compound, symmetry, functional, result
CaZrTe3, Pnma, ML-r2SCAN meta-GGA, atomic volume 31.8 Å³/atom
Ta2Fe4Si4Ir5Ru5, Cm, ML-r2SCAN meta-GGA, minimum unscreened plasma energy over polarizations 2.01 eV
CdZn4Te4Se, Imm2, ML-r2SCAN and r2SCAN+rVV10, optical polarizability 44.7 Å³ per formula unit
Li2Cr9Cu3Pd60W6, P4mm, ML-r2SCAN meta-GGA, predicted E_g (with SOC) 0.00 eV
AgC2O3N2H3, P-1, ML-r2SCAN + spin-orbit coupling, magnitude of the conduction-band spin splitting 0.0 meV
Zr3CoNi3, C2/m, ML-r2SCAN meta-GGA, unscreened Drude plasma frequency ħω_p 2.52 eV
Th3Pd5-type Er3Si5, -, ML-r2SCAN meta-GGA, λ_dip (reflectance) 488 nm
H40Pb14C12O5, P2_1/c, ML-r2SCAN+rVV10 shifted to the HSE06 gap, n(589 nm) 2.58